# Learned estimates of DFT results for known or invented materials (not calculations)

compound & space group & system & theory & remark & result \\
\hline
RhGeBi$_{4}$ & C2/m & - & ML-r2SCAN+rVV10 & - & formation energy per atom -0.04 eV per atom \\
Zn2IrPt2 & P63/mmc & (0001) surface & ML-RPBE & - & OH adsorption energy (RPBE) 0.80 eV \\
CoAl(110) on a Pd$_{4}$Se(001) substrate & - & - & ML-r2SCAN+rVV10 & this method failed a lab check & interfacial work of separation 3.75 J m-2 \\
Ta–Mo–Zr glass (49 at.% Ta, 38 at.% Mo and 13 at.% Zr) & - & - & ML-r²SCAN & a learned potential made the glass; the modulus is about 15% above a fully relaxed glass's & E 126 GPa \\
LiAgZrSe$_{3}$ (lithium silver zirconium selenide) & P2$_{1}$/m & - & ML-r2SCAN, without spin-orbit coupling, over all directions & - & electron band mass 0.81 m_e \\
Ca$_{3}$AlAs$_{3}$ (calcium aluminum arsenide) & P6$_{3}$/m & point defect Mg$_{Ca}$ & an ML model of the study of a defect (r2SCAN, against HSE06's band edges) & further charges may be stable & ΔE$_{f}$ of the defect at midgap under optimal growth conditions for its formation 0.57 eV \\
Co$_{6}$Ge$_{2}$Si & P-62m & (20-21) surface plane & ML-RPBE & - & nitrogen adsorption energy calculated with the RPBE functional -0.32 eV \\
lithium indium diphosphate & I4$_{1}$22 & (110) surface plane, from the bulk band edges & ML-HSE06 & - & VBM depth below vacuum 8.93 eV \\
Sr in Pt at 500 K & - & - & ML-r²SCAN & - & free energy change per solute atom on segregation from the bulk to grain boundaries -1.53 eV \\
Ta(110) on a CuInSe$_{2}$(110) substrate & - & - & ML-r2SCAN+rVV10 & this method failed a lab check & interfacial work of separation 2.64 J m-2 \\
NaMgHgAlO4 & P2/m & - & ML-r2SCAN+rVV10 & - & estimated band gap E$_{g}$ 2.09 eV \\
K$_{2}$Tl$_{2}$SnCl$_{6}$ (potassium thallium tin chloride) & C2/m & - & ML-r2SCAN+rVV10 & - & estimated band gap E$_{g}$ 2.98 eV \\